Y5O4(TeO3)2Br3 (space group C2/m) by ML-r²SCAN => E_f -2.81 eV per atom
amorphous SiO2/HfO2 with an oxide layer of 50% Yb and 50% Mg by ML-r²SCAN (remark: a learned potential made the glass; this method failed a lab check; the HfO2 is largely crystalline) => shift in threshold voltage -0.314 V
interface of β-Ga2O3 with β-(Al0.625Ga0.375)2O3 (substrate: β-Ga2O3(001)) by an ML model of a dielectric-dependent hybrid+SOC (remark: this method failed a lab check) => conduction-band offset (β-Al1.25Ga0.75O3 minus β-Ga2O3) 1.09 eV
Cu2S3Y2 (space group R-3m, No. 166) by ML-r²SCAN (remark: without LO-TO splitting) => highest optical phonon frequency at Γ 317 cm^-1
Ag, dilute solid solution of niobium by ML-r²SCAN => E_sol relative to the pure solute element 1.84 eV
Ca6HfS8 (space group Fm-3m), Co on Hf's site by ML-r2SCAN+rVV10 with HSE06 band edges (remark: further charges may be stable) => acceptor ionization energy (0/−) 1.24 eV
amorphous Al84Hf16 oxynitride with 48% N by ML-r2SCAN with HSE06's shift (remark: a learned potential made the glass; this method failed a lab check) => predicted E_Tauc 4.13 eV
non-crystalline Nb0.44Hf0.33La0.23Ox by ML-r²SCAN (remark: a learned potential made the glass) => static relative permittivity ε_r 21.6
SnSe (010) [Cmcm] with a cubic ScSe (100) overlayer by ML-r2SCAN+rVV10 with HSE06 band edges (remark: this method failed a lab check) => φ_Bn -0.28 eV
Sb3ScTe6 (space group R-3m, No. 166), vacancy-mediated Te self-diffusion, ion charge: -2, path: the easiest by ML-r2SCAN+rVV10 on a learned potential's paths => diffusion energy barrier 1.33 eV
FGaO (001) (space group P4/nmm, No. 129), from the bulk band edges by ML-r²SCAN => ionization energy 9.17 eV
In3Al (space group P4/mmm) by ML-r2SCAN, from the Fermi surface => ⟨ω_p⟩ 9.67 eV
MgCd4O5 (space group P-6m2), (10-10) surface by ML-GGA-PBEsol => work function Φ 5.03 eV
ScWZn (011) (space group Pnma, No. 62) by ML-r²SCAN => surface energy per unit area 1.85 J/m2
Al2Ca3N4 (space group C2/m, No. 12) by ML-r²SCAN => ε(0) 14.6
amorphous Ti50N50 oxide by ML-r2SCAN+rVV10 (remark: a learned potential made the glass) => formation energy -2.28 eV per atom
NiSi2Sr (space group Cmcm, No. 63), neutral Sr vacancy, strontium-rich environment by ML-r²SCAN => E_f 3.61 eV
Br8Rb3SrTl3 (space group R-3m, No. 166) by ML-r2SCAN+rVV10 => electron band mass 0.60 m_e
SbDy6Pd (space group Pm-3), (321) surface by ML-r²SCAN => work function Φ 3.09 eV
InSn3Ge2Se6 (space group C2/m) by ML-r2SCAN+rVV10 => B_0 54 GPa
S2SeTi (space group Pnma, No. 62) by ML-r²SCAN => E_f -1.11 eV per atom
Fm-3m TiC(100) on Fm-3m Rb2S(110) by ML-r2SCAN+rVV10 (remark: this method failed a lab check) => work of separation W_sep 0.54 J/m2
interface between NiAl (110) and SiO2 (0001) (quartz type) by ML-r2SCAN+rVV10 (remark: this method failed a lab check) => work of separation W_sep 0.25 J/m2
cubic Cs2PtCl6 (100) with a cubic ZrN (100) overlayer by ML-r2SCAN+rVV10 with HSE06 band edges (remark: this method failed a lab check) => φ_Bn 1.06 eV